Values estimated by a neural network for known or invented materials:

- Cr₂₄HgTi₁₁ (space group P3̄1m): ML-DFT-r2SCAN cohesive energy 3.65 eV/atom
- LaTa3O9 (space group Pnma), Mn on Ta's site: ML-DFT-HSE06 (remark: further charges may be stable) transition level below conduction band (0/-1) 3.57 eV
- Ga₃Pd₂NiHf₃ (space group P6̄2m): ML-DFT-r2SCAN universal anisotropy index 0.55
- Pd₈C (space group Fm3̄m): ML-DFT-r2SCAN volume 14.2 Å³/atom
- RuSe6Cl6 (space group Pbcm): ML-r²SCAN+rVV10 shifted to the HSE06 gap refractive index at 589 nm (along c) 2.99
- Al₃AgP₂Te₂ (space group P4̄m2): ML-r²SCAN shifted to the HSE06 gap refractive index at 589 nm (across c) 2.97
- lithium zinc chloride (space group Pnma), 300 K: ML-DFT-r2SCAN median free path (heat carriers) 11.7 nm
- SrRu(AsO4)2 (space group P-3): ML-DFT-r2SCAN hole mass (in the ab plane) 7.3 m_e
- BiNa₆CsO₆ (space group R3̄m), 300 K: ML-DFT-r2SCAN median lifetime (heat carriers) 10.4 ps
- chlorocyanogen (space group Pmmn): ML-r²SCAN shifted to the HSE06 gap with spin–orbit coupling estimated onset above band gap 0.178 eV
- LaSbV₂O₈ (space group P2₁/m): ML-r²SCAN+U distance to the next valence band of its spin 0.045 eV
- BaLiCo2F8 (space group Cmmm): ML-r²SCAN+U elastic constant (C12) 29 GPa